ML-DFT-r2SCAN predicts that ScTa₄Co₅SiSn₂ [#15] has a minimum lattice thermal conductivity of 0.98 W/(m K).
ML-DFT-r2SCAN gives Na2TaNbMo2O12 [I-4] a minimum lattice thermal conductivity of 1.08 W/(m K).
ML-DFT-r2SCAN predicts that ZrPd₃Pt₄ [#139] (remark: probably metallic, and in good metals electrons carry most of the heat) has a minimum lattice thermal conductivity of 0.786 W/(m K).
ML-DFT-r2SCAN gives BaY₄InGa₄Ir [#25] (remark: probably metallic, and in good metals electrons carry most of the heat) a minimum lattice thermal conductivity of 0.574 W/(m K).
ML-DFT-r2SCAN gives Ag2Ga2Sn [C2/m] (remark: probably metallic, and in good metals electrons carry most of the heat) a minimum lattice thermal conductivity of 0.465 W/(m K).
ML-r²SCAN+U gives K₂MnFeMo₄O₁₆ [#12] a minimum lattice thermal conductivity of 0.766 W/(m K).
ML-DFT-r2SCAN predicts that Y₃Ir₂CuIn₃ [#189] (remark: probably metallic, and in good metals electrons carry most of the heat) has a minimum lattice thermal conductivity of 0.604 W/(m K).
ML-DFT-r2SCAN gives IrPtZn₂ [#123] (remark: probably metallic, and in good metals electrons carry most of the heat) a minimum lattice thermal conductivity of 0.88 W/(m K).
ML-r²SCAN+rVV10 predicts that Sm₃Au₃Sb₄ [#220] has a minimum lattice thermal conductivity of 0.523 W/(m K).
ML-DFT-r2SCAN predicts that Mg₂AuIn [#119] (remark: probably metallic, and in good metals electrons carry most of the heat) has a minimum lattice thermal conductivity of 0.499 W/(m K).
ML-DFT-r2SCAN gives YAl₂₂CoSiC [#160] (remark: probably metallic, and in good metals electrons carry most of the heat) a minimum lattice thermal conductivity of 1.32 W/(m K).
ML-DFT-r2SCAN gives MgNb₅Sb₂Rh₄W [#44] (remark: probably metallic, and in good metals electrons carry most of the heat) a minimum lattice thermal conductivity of 0.91 W/(m K).